Estimated by a model fitted to DFT

[estimated r²SCAN] 4H-SiC, vacancy-mediated nickel diffusion on the silicon sublattice, neutral charge state: migration barrier = 4.26 eV